ML-r²SCAN predicts that Ti6WIr (#38) has a volume-normalised absorption cross-section of a small spherical particle in water over 700–1350 nm of 4.2 μm²/μm³.

ML-r²SCAN predicts that Ti2CoBe (#123) has a volume-normalised absorption cross-section of a small spherical particle in water over 700–1350 nm of 5.1 μm²/μm³.

ML-r²SCAN gives Ni2Cu3Zn2 (P-1) a volume-normalised absorption cross-section of a small spherical particle in water over 700–1350 nm of 4.9 μm²/μm³.

ML-r2SCAN+rVV10 predicts that Y8Bi3Te4S (#166) has a volume-normalised absorption cross-section of a small spherical particle in water over 700–1350 nm of 13 μm²/μm³.

ML-r²SCAN gives Rb2As3Pd9 (#65) a volume-normalised absorption cross-section of a small spherical particle in water over 700–1350 nm of 6.4 μm²/μm³.

ML-r²SCAN predicts that Nb2MoB (#123) has a volume-normalised absorption cross-section of a small spherical particle in water over 700–1350 nm of 3.9 μm²/μm³.

ML-r²SCAN gives AuIn2Ga2 (P4/mbm) a volume-normalised absorption cross-section of a small spherical particle in water over 700–1350 nm of 1.6 μm²/μm³.

ML-r2SCAN+rVV10 predicts that La4Ge6BiTe3Se2 (#10) has a volume-normalised absorption cross-section of a small spherical particle in water over 700–1350 nm of 5.1 μm²/μm³.

ML-r²SCAN gives YRu2Sb (#225) a volume-normalised absorption cross-section of a small spherical particle in water over 700–1350 nm of 2.8 μm²/μm³.

ML-r²SCAN gives Y2IrAuGa4 (#38) a volume-normalised absorption cross-section of a small spherical particle in water over 700–1350 nm of 5.1 μm²/μm³.

ML-r2SCAN+rVV10 predicts that SbGe2Te (R3m) has a volume-normalised absorption cross-section of a small spherical particle in water over 700–1350 nm of 4.2 μm²/μm³.

ML-r²SCAN predicts that RuCuSb (#31) has a volume-normalised absorption cross-section of a small spherical particle in water over 700–1350 nm of 5.0 μm²/μm³.

ML-r²SCAN predicts that CaRu4P2 (#2) has a volume-normalised absorption cross-section of a small spherical particle in water over 700–1350 nm of 4.0 μm²/μm³.

ML-r²SCAN gives Sr2NbAl7Fe8Pt6 (P63/mmc) a volume-normalised absorption cross-section of a small spherical particle in water over 700–1350 nm of 5.1 μm²/μm³.

ML-r²SCAN predicts that Mn3Zn13InCu22 (#15) has a volume-normalised absorption cross-section of a small spherical particle in water over 700–1350 nm of 2.7 μm²/μm³.

ML-r²SCAN gives HfPd12Al3 (#123) a volume-normalised absorption cross-section of a small spherical particle in water over 700–1350 nm of 4.7 μm²/μm³.